Compound, Symmetry, Functional, Remark, Result
Al5NbPt2, "P-4m2, #115", ML-r2SCAN, -, predicted band gap 0.00 eV
In0.25Ga0.75As0.4375P0.5625/Al0.5625Ga0.4375As on InP(001), -, ML-HSE06 + spin-orbit coupling, this method failed a lab check, electron barrier from the first layer into the second 0.38 eV
Ho6Mg2Zn6Te3S14, "C2/c, #15", ML-r²SCAN+rVV10, -, mean lattice thermal conductivity with one isotope of each element at 300 K by the Boltzmann equation in r2SCAN 2.08 W/(m K)
WMoPt3, "I212121, #24", ML-r2SCAN, without LO-TO splitting, top optical phonon 214 cm⁻¹
Pr0.6Zr0.4O1.03N0.44/ML WSe2 interface, -, ML-r²SCAN with hybrid band edges, a learned potential made the glass; this method failed a lab check; 4f levels left out, electron barrier 2.22 eV
Pt(111)/ML PdS2 contact, -, ML-r²SCAN+rVV10 with HSE06 band edges, this method failed a lab check, electron barrier 0.79 eV
CaAlO2, "P1, #1", ML-r2SCAN, -, plasma frequency 1.00 eV
ZrNiPtIn, "F-43m, #216", ML-r2SCAN, -, shear modulus 36.5 GPa